Surrogate-model predictions for materials that may not exist (not simulated directly)

Ir1 Zr1 (210) surface (No. 62) by ML-RPBE => RPBE ΔE<sub>ads</sub>(*H) -0.63 eV
Ca5 O14 S3 (No. 156), temp. 300 K by ML-r2SCAN => lattice thermal conductivity κ<sub>l</sub> in the absence of isotopic disorder 1.12 W m-1 K-1
Ac1 In1 O3 (No. 62) by ML-HSE06 => ε<sub>s</sub> 22.8
As1 Ge1 S1 (No. 52), N<sub>S</sub> defect by ML-r²SCAN+rVV10 with HSE06 band edges (remark: further charges may be stable) => (0/-1) acceptor level above the valence band 0.91 eV
Mg3 O11 Ta6 (No. 164), Mg vacancy diffusion, ion charge: 2, path: the easiest by ML-HSE06 on a learned potential's paths => migration energy ΔE<sub>m</sub> 1.27 eV
B2 Ir1 O12 Ta3 (No. 14) by ML-r2SCAN => E<sub>f</sub> -2.56 eV atom⁻¹
Bi2 La1 Rh5 Te7 (No. 123) by ML-PBEsol+SOC => intrinsic resistivity at 300 K 84 μΩ·cm
amorphous Ge35Ga9S22Se34 by ML-HSE06 (remark: a learned potential made the glass) => estimated band gap (tail states excluded) 2.21 eV
Ti (titanium) (No. 194), dilute-limit Hf incorporation by ML-r²SCAN+rVV10 => E<sub>sol</sub> relative to the pure solute element 0.20 eV
amorphous Hf<sub>0.56</sub>Nb<sub>0.22</sub>Si<sub>0.22</sub>O<sub>2.11</sub> by ML-r²SCAN+rVV10 (remark: a learned potential made the glass) => modulus of elasticity in tension 105 GPa
Ag2 Se3 Si1 (No. 36), B<sub>i</sub> defect by an ML model of the study of a defect (r²SCAN+rVV10, against HSE06's band edges) (remark: further charges may be stable) => defect formation energy at mid-gap under the most favorable growth conditions 2.43 eV
Ag1 F3 H2 (No. 15) by ML-r²SCAN0 (remark: without LO-TO splitting) => highest optical phonon frequency at Γ 2638 cm^-1